Estimated by a model fitted to DFT

1. Pnnm CuSe2(010) on Fm-3m PtIn2(110): ML-predicted r2SCAN+rVV10 work of separation 1.3 J/m2
2. Pm-3m SrTl(110) on P6/mmm TaB2(0001): ML-predicted r2SCAN+rVV10 work of separation 2.46 J/m2
3. ZrO2(001) (P4_2/nmc)/CdP2(010) (Pna2_1) interface: ML-predicted r2SCAN+rVV10 work of separation 0.57 J/m2
4. Cu2ZnSiS4(010) (Pmn2_1)/La2O2Se(0001) (P-3m1) interface: ML-predicted r2SCAN+rVV10 work of separation 0.58 J/m2
5. ZrGe2(010) (Cmcm)/Hf2Te(001) (C2/m) interface: ML-predicted r2SCAN+rVV10 work of separation 1.87 J/m2
6. Mn2Au(001) (I4/mmm)/ThP(100) (Fm-3m) interface: ML-predicted r2SCAN+rVV10 work of separation 2.15 J/m2
7. Fm-3m NiO(100) on Pa-3 RuSe2(100): ML-predicted r2SCAN+rVV10 work of separation 0.89 J/m2
8. TbMg(100) (Pm-3m)/Zr3Al3C5(0001) (P6_3/mmc) interface: ML-predicted r2SCAN+rVV10 work of separation 2.59 J/m2
9. Ni2B(112) (CuAl2 type) covered by Co(0001): ML-predicted r2SCAN+rVV10 (remark: this method has passed no lab check, and failed one on pairs that react) work of separation 4.08 J/m2
10. Fm-3m Ir(110) on P-3m1 Ta2C(0001): ML-predicted r2SCAN+rVV10 work of separation 6.85 J/m2
11. Bi2Ru2O7(111) (Fd-3m)/NbSb2(10-1) (C2/m) interface: ML-predicted r2SCAN+rVV10 work of separation 1.31 J/m2
12. LaAlO3(10-14) (R-3c)/Bi2Sn2O7(110) (Fd-3m) interface: ML-predicted r2SCAN+rVV10 work of separation 1.13 J/m2
13. Ta2B(001) (I4/mcm)/CaS(100) (Fm-3m) interface: ML-predicted r2SCAN+rVV10 (remark: this method failed a lab check: work of separation) work of separation 1.17 J/m2
14. CaO2H2(0001) (P-3m1)/CuBSe2(101) (I-42d) interface: ML-predicted r2SCAN+rVV10 work of separation 0.31 J/m2
15. TiB(001) (Pnma)/Pt2Si(112) (I4/mmm) interface: ML-predicted r2SCAN+rVV10 work of separation 3.71 J/m2
16. RhTe(10-10) (P6_3/mmc)/CoPt(101) (P4/mmm) interface: ML-predicted r2SCAN+rVV10 work of separation 1.67 J/m2
17. TaN-ended TaN(0001) (ε-TaN structure) covered by In(101): ML-predicted r2SCAN+rVV10 (remark: this method has passed no lab check, and failed one on pairs that react) work of separation 1.25 J/m2
18. NiS(11-20) (R3m)/MgB2(10-11) (P6/mmm) interface: ML-predicted r2SCAN+rVV10 work of separation 1.95 J/m2
19. Nb5B6(010) (Cmmm)/PtGe2(101) (Pnnm) interface: ML-predicted r2SCAN+rVV10 work of separation 3.91 J/m2
20. Ag2O3(010) (Fdd2)/Bi2GeO5(100) (Cmc2_1) interface: ML-predicted r2SCAN+rVV10 work of separation 1.5 J/m2
21. IrSi(011) (Pnma)/LuRh2(100) (Fd-3m) interface: ML-predicted r2SCAN+rVV10 work of separation 3.68 J/m2
22. YGe3(021) (Cmcm)/ZrW2(110) (Fd-3m) interface: ML-predicted r2SCAN+rVV10 work of separation 3.96 J/m2
23. I-43d Y2C3(110) on I-42m V3S(110): ML-predicted r2SCAN+rVV10 work of separation 2.62 J/m2
24. V3Sb(110) (Pm-3n)/PtTe2(0001) (P-3m1) interface: ML-predicted r2SCAN+rVV10 work of separation 3.07 J/m2